This document contains no calculations or measurements, only machine-learned estimates of what each named method would give. Some random noise has been added.

The ML-estimated r2SCAN+rVV10 prediction for the relaxed separation energy per unit area of Ag(111) in contact with N-ended ε-Fe2N-type Ta2N(11-21) across an interface containing 7.8 H atoms per square nanometre (remark: this method has passed no lab check, and failed one on pairs that react) is 1.2 J/m2.
For a complex of the Ru_i defect and Ag substituting for Si at nearest-neighbour separation in SiGe, we find the ML-estimated HSE06 neutral-pair binding energy (positive when the pair is more stable than its separate neutral parts) to be 1.73 eV.
For an interstitial Zn atom with Nb at an interstitial site as its nearest neighbour in germanium, the ML-estimated HSE06 pair binding energy (neutral charge states, negative if unbound) is 1.1 eV.
For the pair stabilization energy (energy saved by combining two neutral defects into a neutral complex) of an extra S atom between lattice sites adjacent to vanadium on a host lattice site in silicon, ML-estimated HSE06 yields 1.9 eV.
ML-estimated HSE06 neutral-state binding energy for As on the Si sublattice adjacent to substitutional Ba on the Ge site in SiGe: 1.9 eV.
Modelling germanium containing Sn substituting for Ge and an interstitial Mn atom as nearest neighbours with ML-estimated HSE06, one finds that the binding energy (cost of moving the two defects far apart, all species neutral) is 0.3 eV.
Applied to a single Pt interstitial in the first coordination shell of Ni at an interstitial site in In0.5Ga0.5As, with In and Ga in alternate (001) planes (the real alloy is mostly random), ML-estimated HSE06 gives the neutral-state binding energy as 0.7 eV.
For an extra W atom between lattice sites paired with one S atom in place of a host Ge atom at nearest-neighbour distance in SiGe, the ML-estimated HSE06 association energy (energy released on pairing, with all species neutral) is 0.9 eV.
In this work, the neutral-state binding energy for Au at a site normally held by Ge directly beside one Sr atom in place of a host Si atom in SiGe (F-43m) at the ML-estimated HSE06 level is 1.7 eV.
The ML-estimated HSE06 number for the pair binding energy (energy of the isolated neutral defects minus that of the neutral pair) of a single Br atom replacing P in the first coordination shell of one Sc atom in an interstitial position in zinc-blende GaP is about 0.4 eV.
As for Ge occupying one Si site at the interface that Si(111) forms with CuAl (remark: an idealized interface), the solute segregation energy (energy with the dopant at its preferred interface site less that with it in the semiconductor) with ML-estimated r2SCAN comes out at -0.27 eV.
In this work, the defect binding energy (pair and separate parts all uncharged, positive means bound) for rutile GeO2 containing Te substituting for O and one Sb atom in place of a host O atom as nearest neighbours at the ML-estimated HSE06 level is about 0.4 eV.
System: C (Fd-3m) with substitutional Y on the C site sitting right next to a substitutional B atom; functional: ML-estimated HSE06; neutral complex binding energy: 2.3 eV.
The ML-estimated r2SCAN result for the film-substrate work of separation (including relaxation, with the impurity remaining on the surface where it is more stable) of a layer of Sn(100) on a substrate of ZrO2(110) (polar orthorhombic hafnia structure) with 5.4e14 C atoms per square centimetre sandwiched between them (remark: not checked against measurements) is about 0.01 J/m².
For the first-neighbour pair formed by P substituting for O and Zn at an interstitial site in CeO2, the pair dissociation energy (energy needed to split the neutral pair into isolated neutral defects) expected from ML-estimated HSE06 is 2.75 eV.
For Cr(110) bonded to rock salt-type ZrN(110) with an amount of C equivalent to 0.38 ML in between (remark: this method has passed no lab check, and failed one on pairs that react), we find the ML-estimated r2SCAN+rVV10 separation energy per unit area (after relaxation, impurity kept on the side that minimizes the energy) to be about 4.1 J/m².
The overall cluster binding energy (all species neutral, positive when more stable than the fully separated parts) for a cluster of two Be and two C substituted next to a vacancy in germanium, according to ML-estimated HSE06, is 1.6 eV.
